Machine-learning estimates, not calculations

At the ML-r²SCAN+rVV10 level, Cu3Au(100) (Pm-3m) on a MoO2(101) (P4_2/mnm) substrate shows an ideal work of separation (W_sep) of 2.01 J/m².